Values estimated by a neural network for possibly hypothetical materials (not simulated directly).

Compound & Symmetry & Method & Incompressibility [GPa] \\
\hline
orthorhombic Zr$_{6}$AsS$_{4}$ & Cmce, No. 64 & ML-DFT (r2SCAN) & 131 \\
orthorhombic silver indium selenide (AgInSe$_{2}$) & Pbca, No. 61 & ML-DFT (r2SCAN) & 42 \\